Surrogate-model predictions

Crystal; Symmetry; Case; Method; Result
GaN; -; interstitial H atoms in charge state -1, wurtzite; ML-r2SCAN; migration enthalpy 1.6 eV
GeO2; P3121; interstitially diffusing S carrying total charge -2, α-quartz; ML-HSE06; diffusion barrier 0.47 eV
SiC; P63mc; +1 state of the interstitial Mn atom, 4H; surrogate r2SCAN; migration barrier 3.29 eV